Al6In7La4Mg14Pd3 (P-4m2, tetragonal) / ML-r2SCAN meta-GGA / heat of formation -0.4 eV atom⁻¹
Co3GeSm2(11-23) slab (R-3m, rhombohedral) / ML-r2SCAN meta-GGA / surface energy 1.2 J m-2
Nb-ended NbB2(0001) with an Au(001) overlayer / ML-r2SCAN+rVV10 (remark: this method failed a lab check) / work of separation W_sep 4.2 J m-2
LaBO3(011) [Pnma] covered by PrB6(111) [Pm-3m] / ML-r2SCAN+rVV10 with HSE06 band edges (remark: this method failed a lab check; 4f levels left out) / barrier height ΦBn 3.1 eV
FeO3Tl(10-11) slab (R3m, rhombohedral) / ML-r2SCAN meta-GGA / VBM depth below vacuum 5.8 eV
RbNb3Ni2Sb4O20 (P1), Sb on Ni's site, in the growth that favours it most / ML-r2SCAN with HSE06 band edges (remark: further charges may be stable) / midgap formation energy -0.7 eV
PuTlVIn4O12 (C2) / ML-r2SCAN meta-GGA / predicted energy gap 1.0 eV
Mg5O12SbScZn3 (P-4, tetragonal) / ML-r2SCAN meta-GGA / hole effective mass 3.1 m_0
AlPt4Sc3 (P4/mmm, tetragonal) / ML-r2SCAN meta-GGA / bulk elastic modulus 158 GPa
amorphous germanium-arsenic-sulfur (73 at.% Ge, 16 at.% As and 11 at.% S) / an ML model of a learned potential / density ρ 4.7 g/cm^3
ZrNb2Fe4Si (R3m) / ML-r2SCAN meta-GGA / bulk elastic modulus 164 GPa
ZrO2 with an Au3Tl metal gate, interfacial oxygen 7 nm⁻² / ML-r2SCAN meta-GGA (remark: a learned potential made the glass) / work of separation W_sep without relaxation 2.6 J m-2